Learned estimates of DFT results for possibly hypothetical materials (not first-principles results).

We ran ML-r²SCAN+rVV10 on Cu3Au(111) on Mo-ended MoC(0001) (tungsten carbide structure) (remark: this method failed a lab check) and found that its contact angle (CA) is 0 deg.

When the Si-terminated V3Si (111) (A15 structure)–Sn (100) interface is calculated with ML-r²SCAN+rVV10 (remark: this method failed a lab check), the contact angle (CA) is 0 deg.

We ran ML-r²SCAN+rVV10 on the WB (112) (α-MoB structure)–Co (0001) interface (remark: this method failed a lab check) and found that its contact angle (CA) is 44 deg.

We ran ML-r²SCAN+rVV10 on the SnO (001) (litharge structure)–V (110) interface (remark: this method failed a lab check) and found that its contact angle (CA) is 113 deg.

We ran ML-r²SCAN+rVV10 on the Y-terminated YB2 (0001) (aluminium diboride structure)–Mo (110) interface (remark: this method failed a lab check) and found that its contact angle (CA) is 89 deg.

When the BaO (110) (rock salt structure)–Cd (0001) interface is calculated with ML-r²SCAN+rVV10 (remark: this method failed a lab check), the contact angle (CA) is 7 deg.

We ran ML-r²SCAN+rVV10 on the SnO2-terminated BaSnO3 (001) (cubic perovskite structure)–Ni (111) interface (remark: this method failed a lab check) and found that its contact angle (CA) is 101 deg.

When the Sr-terminated SrHfO3 (101) (orthorhombic perovskite structure)–Al (111) interface is calculated with ML-r²SCAN+rVV10 (remark: this method failed a lab check), the contact angle (CA) is 87 deg.

When Hf(0001) on MoN(0001) (δ-MoN structure) is calculated with ML-r²SCAN+rVV10 (remark: this method failed a lab check), the contact angle (CA) is 0 deg.

We ran ML-r²SCAN+rVV10 on Mo(110) on Al-ended V2AlC(0001) (211 MAX structure) (remark: this method failed a lab check) and found that its contact angle (CA) is 70 deg.

We ran ML-r²SCAN+rVV10 on the IrO2 (110) (rutile structure)–Fe (110) interface (remark: this method failed a lab check) and found that its contact angle (CA) is 73 deg.

When the NaCl (001) (rock salt structure)–Co (0001) interface is calculated with ML-r²SCAN+rVV10 (remark: this method failed a lab check), the contact angle (CA) is 146 deg.

We ran ML-r²SCAN+rVV10 on the Ta2O5 (110) (B-type pentoxide structure)–NiAl (110) interface (remark: this method failed a lab check) and found that its contact angle (CA) is 119 deg.

We ran ML-r²SCAN+rVV10 on the Al-terminated Ti2AlN (0001) (211 MAX structure)–Co (0001) interface (remark: this method failed a lab check) and found that its contact angle (CA) is 58 deg.

When the LaAlO3 (11−20) (rhombohedral perovskite structure)–Ni (111) interface is calculated with ML-r²SCAN+rVV10 (remark: this method failed a lab check), the contact angle (CA) is 115 deg.

We ran ML-r²SCAN+rVV10 on the Ti-terminated Ti2GaC (0001) (211 MAX structure)–Pb (111) interface (remark: this method failed a lab check) and found that its contact angle (CA) is 0 deg.

When the MgAl2O4 (001) (spinel structure)–Co (0001) interface is calculated with ML-r²SCAN+rVV10 (remark: this method failed a lab check), the contact angle (CA) is 130 deg.

When Fe(110) on MgB-ended MgB2(10−14) (aluminium diboride structure) is calculated with ML-r²SCAN+rVV10 (remark: this method failed a lab check), the contact angle (CA) is 82 deg.

We ran ML-r²SCAN+rVV10 on the ZrSi (210) (FeB structure)–CuAu (101) interface (remark: this method failed a lab check) and found that its contact angle (CA) is 25 deg.

When the LiTaO3 (10−10) (lithium niobate structure)–Hf (0001) interface is calculated with ML-r²SCAN+rVV10 (remark: this method failed a lab check), the contact angle (CA) is 83 deg.

We ran ML-r²SCAN+rVV10 on the Ta2C (01−11) (anti-CdI2 structure)–Rh (001) interface (remark: this method failed a lab check) and found that its contact angle (CA) is 46 deg.

We ran ML-r²SCAN+rVV10 on the ZnF2 (110) (rutile structure)–Pb (001) interface (remark: this method failed a lab check) and found that its contact angle (CA) is 94 deg.

When the LiGaO2 (010) (β-NaFeO2 structure)–Sc (0001) interface is calculated with ML-r²SCAN+rVV10 (remark: this method failed a lab check), the contact angle (CA) is 23 deg.

We ran ML-r²SCAN+rVV10 on the Li2SiO3 (100) (lithium metasilicate structure)–Cr (110) interface (remark: this method failed a lab check) and found that its contact angle (CA) is 142 deg.